Machine-learning estimates for possibly hypothetical materials.

Within ML-DFT (r2SCAN), tetragonal Ta3Si2 (#129) is found to have a shear modulus of 123 GPa. tetragonal Ba3Ra3Al4O10F4 (#139) was studied in ML-DFT (r2SCAN), where its shear modulus equals 48.3 GPa. Within ML-r2SCAN+U, FrMoF6 (Pm) is found to have a shear modulus of 6.3 GPa. Within ML-r2SCAN+U, monoclinic Ni2V4O9 (#15) is found to have a shear modulus of 88 GPa.